These calculated values have been blurred a little, so none is exact.

Evaluating the segregation energy (from the interior of In0.5Ga0.5P) for O incorporated on As or P sites at the In0.5Ga0.5P/GaAs(001) heterojunction interface (incorporated dose: 1.56x10^14 at/cm2) with approximate DFT-r2SCAN gives about 0.0 eV.
The approximate r2SCAN+rVV10 with HSE06 band edges prediction for the electron barrier from the lower sheet into the upper of the 2D heterostructure Bi2Te3/MoSi2N4 is about -0.98 eV.
Our approximate r2SCAN+rVV10 estimate of the work of separation for rhombohedral NiS (11-20) on tetragonal ZnCN2 (110) (remark: this method failed a lab check: work of separation) is about 0.7 J/m².
The solute-vacancy binding energy (positive if they attract) for tungsten-vacancy-assisted migration of tungsten-site chromium in tungsten (remark: The final single points moved r2SCAN's barrier by +0.25 eV, so it depends on the k-points, or on which electronic state a run finds), according to approximate DFT-r2SCAN, is about -0.01 eV.
With the approximate r2SCAN+rVV10 functional, the unrelaxed work of separation for monolayer HfS2 on TiSe2 works out to about 0.1 J/m².
What does approximate HSE06 + SOC give for the electron barrier from the first layer into the second of GaAs/AlP0.4375Sb0.5625 on GaAs(001)? -0.52 eV.
In this work, the segregation energy (from the interior of Si) for interstitial Br at the Si/Si0.75Ge0.25(001) interface (incorporated dose: 1.66x10^14 at/cm2) (remark: the alloy is an ordered stand-in) at the approximate DFT-HSE06 level is 0.0 eV.
Note that the approximate DFT-HSE06 segregation energy (from the interior of Ge) for zinc occupying the germanium site at the interface of GaAs grown on (110)-oriented germanium (incorporated dose: 1.46x10^14 at/cm2) is about -0.24 eV.
Checked the approximate DFT-r2SCAN upper bound on the migration barrier (in all three dimensions) for interstitial germanium diffusion in rutile tin dioxide (4+ charge state) and got about 1.31 eV.
Next is the O-doped Cu Σ3(111) grain boundary (tight substitutional site, 7-fold cell), where approximate r2SCAN (Ansatz, on a learned potential's structure, grain ang: 15, mesh ang: 50, relaxed ang: 10) puts the segregation energy per defect at about 0.05 eV.
Method: approximate DFT-r2SCAN; property: partition energy (inside Si0.5Ge0.5 less inside Si); structure: the Si0.5Ge0.5/Si(001) heterostructure with an interfacial Ge or Si atom replaced by S (incorporated dose: 1.69x10^14 at/cm2) (remark: the alloy is an ordered stand-in); value: -0.1 eV.
As for La on Ca's site next to a vacancy of Ca in CaF2 (Fm-3m) (remark: at or just beyond a band edge in HSE06), the transition level above valence band (-1/-2) with approximate DFT-r2SCAN comes out at about 7.81 eV.
For the activation energy of diffusion of rhodium-vacancy-assisted migration of rhodium-site silver in rhodium, approximate DFT-r2SCAN yields about 3.77 eV.
In approximate DFT-r2SCAN, the partition energy (inside AlAs less inside GaAs) associated with Se incorporated on the As sublattice at the AlAs-on-GaAs(001) interface (incorporated dose: 1.56x10^14 at/cm2) is about -0.04 eV.
